# Neural-network predictions for real and hypothetical materials (not first-principles results)

Task: estimate the ML-r2SCAN+rVV10 result for TiSn2S4 (Pnma).
Answer: G 17.7 GPa

Task: estimate the ML-r2SCAN result for Ca11Ge39Ir6Pd12 (P4mm).
Answer: bulk modulus B 98 GPa